Crystal & Space group & System & Theory & Formation energy of a pair of neighbouring anti-site defects [eV] \\
\hline
RhBi & P63/mmc & Bi and Rh on each other's sites, charge: 0 & ML-DFT (r2SCAN) & 3.74 \\